Formula	Symmetry	Theory	θ_Debye [K]
Cl8 Rb2 Sn1 Tl4	C2/c	ML-r2SCAN+rVV10	128
C1 Mn1 Ta1	I4̄3m	ML-r²SCAN	496
Al1 Ga1 In1 Zn1	F4̄3m	ML-r²SCAN	171
B2 Co2 Sc1	I4/mmm	ML-r²SCAN	733